All results below come from a machine-learned surrogate that estimates what the named method would give; none is a calculation or measurement. Some random noise has been added.

The ML-r2SCAN best-site segregation energy (interface minus semiconductor interior) for interstitial Zn at the boundary between Si(110) and a film of Sb (remark: an idealized interface) is about -1.67 eV.
We report the ML-r2SCAN interface segregation energy for Ag at an interstitial site located at the Si(001)/LaCu2 (relaxed from COD 1524225) boundary (remark: an idealized interface) as -3.2 eV.
What does ML-r2SCAN give for the solute segregation energy (energy with the dopant at its preferred interface site less that with it in the semiconductor) of one Be atom in place of a host Si atom in the interfacial region of Hf5Si3 (Mn5Si3 type)/SiGe(110) (remark: an idealized interface)? -1.4 eV.
[ML-r2SCAN] The best-site segregation energy for one Ge atom in place of a host Si atom located at the Si(001)/ZrW2 (relaxed from COD 1540828) boundary (remark: an idealized interface) is 0.23 eV.
[ML-r2SCAN] The segregation energy (final minus initial energy as the dopant leaves the semiconductor interior for the best interface site) for As on the Ge sublattice at the plane of contact between Ni2Ge (Co2Si type) and Ge(001) (remark: an idealized interface) is about -1.35 eV.
Entry for N at a site normally held by Si at the interface between GdSi and Si(110) (remark: an idealized interface): ML-r2SCAN interface segregation energy = -3.1 eV.
The segregation energy (best interface site versus semiconductor bulk, negative values favour pile-up) for La5Si3 (relaxed from COD 1531377) on Si(001) with interstitial W at the interface (remark: an idealized interface), according to ML-r2SCAN, is -1.7 eV.
The segregation energy (negative when the best interface site is more stable than a site inside the semiconductor) for the Si-on-Ge substitution at the interface that Ge(001) forms with Ni3Ge (remark: an idealized interface), according to ML-r2SCAN, is -0.7 eV.
For an interface between Yb and Ge(111) containing N occupying one Ge site (remark: an idealized interface), the best-site segregation energy at the ML-r2SCAN level of theory is -1.5 eV.
Evaluating the dopant segregation energy (best interface site relative to the semiconductor interior, negative if the interface is preferred) for Cr3Ge on Ge(111) with the In_Ge substitutional defect at the interface (remark: an idealized interface) with ML-r2SCAN gives -0.4 eV.
For the energy of segregation (dopant at the optimal interface site minus dopant in the semiconductor) of the Mn_i defect at the interface of Si(001) with an overlayer of HfGe2 (remark: an idealized interface), ML-r2SCAN yields -2.0 eV.
The ML-r2SCAN result for the segregation energy (dopant energy at the best interface site minus that inside the semiconductor) of Cu at an interstitial site at the CrGe/Si(111) interface (remark: an idealized interface) is about -1.15 eV.
For a system consisting of an interstitial Sc atom at the interface between ScGe and Si(001) (remark: an idealized interface), the ML-r2SCAN interface segregation energy is -1.7 eV.
